Estimated by a model fitted to DFT

Calculations on a hexagonal tantalum disulfide (0001)/tetragonal NbPd3(001) stack with ML-estimated r2SCAN+rVV10 yield a work per unit area to separate the interface into two free surfaces of 2.46 J/m^2.
With ML-estimated r2SCAN+rVV10, we obtain for Fm-3m AcH2(110) on Pm-3m Sr3BiN(110) (remark: this method failed a lab check: work of separation) a work per unit area to separate the interface into two free surfaces of 1.06 J/m^2.
With ML-estimated r2SCAN+rVV10, we obtain for a bcc molybdenum(110)/trigonal silicon ditelluride (01-11) stack a work per unit area to separate the interface into two free surfaces of 3.29 J/m^2.
With ML-estimated r2SCAN+rVV10, we obtain for Cmcm Zr3AlN(010) on F-43m GaP(110) (remark: this method failed a lab check: work of separation) a work per unit area to separate the interface into two free surfaces of 3.14 J/m^2.
Calculations on Co(0001) on CaMoO4(112) (scheelite structure) with ML-estimated r2SCAN+rVV10 (remark: this method failed a lab check: a work of adhesion's change between two substrates) yield a reversible work per unit area to separate the interface into two free surfaces of 0.87 J/m^2.
Calculations on an oP10-CrB4(100)/orthorhombic sodium pentasulfide (110) stack with ML-estimated r2SCAN+rVV10 (remark: this method failed a lab check: work of separation) yield a work per unit area to separate the interface into two free surfaces of 2.61 J/m^2.
Calculations on a trigonal titanium ditelluride (0001)/monoclinic tantalum ditelluride (20-1) stack with ML-estimated r2SCAN+rVV10 yield a work per unit area to separate the interface into two free surfaces of 0.35 J/m^2.
Calculations on Fm-3m PbTe(100) on P4/nmm BiOBr(001) with ML-estimated r2SCAN+rVV10 yield a work per unit area to separate the interface into two free surfaces of 0.3 J/m^2.
With ML-estimated r2SCAN+rVV10, we obtain for Pm-3m HoHg(100) on Pnma SrCaGe(001) (remark: this method failed a lab check: work of separation) a work per unit area to separate the interface into two free surfaces of 1.61 J/m^2.
Calculations on Pnma BiF3(101) on Pnma MoO3(100) with ML-estimated r2SCAN+rVV10 yield a work per unit area to separate the interface into two free surfaces of 0.18 J/m^2.
Calculations on an orthorhombic titanium digermanide (010)/rhombohedral RbNdS2(0001) stack with ML-estimated r2SCAN+rVV10 (remark: this method failed a lab check: work of separation) yield a work per unit area to separate the interface into two free surfaces of 0.32 J/m^2.
With ML-estimated r2SCAN+rVV10, we obtain for a monoclinic cobalt monogermanide (001)/cubic indium arsenide (110) stack (remark: this method failed a lab check: work of separation) a work per unit area to separate the interface into two free surfaces of 1.9 J/m^2.
With ML-estimated r2SCAN+rVV10, we obtain for a marcasite-type copper diselenide (010)/tetragonal Ti5Te4(100) stack a work per unit area to separate the interface into two free surfaces of 1.05 J/m^2.
With ML-estimated r2SCAN+rVV10, we obtain for Fm-3m Co2FeGa(111) on F-43m GaAs(111)A (remark: this method failed a lab check: work of separation) a work per unit area to separate the interface into two free surfaces of 2.93 J/m^2.
Calculations on a PbFCl-type neodymium oxychloride (001)/tetragonal zinc germanium arsenide (100) stack with ML-estimated r2SCAN+rVV10 yield a work per unit area to separate the interface into two free surfaces of 0.41 J/m^2.
Calculations on an α-MoB(001)/hexagonal gallium(II) sulfide (0001) stack with ML-estimated r2SCAN+rVV10 (remark: this method failed a lab check: work of separation) yield a work per unit area to separate the interface into two free surfaces of 0.8 J/m^2.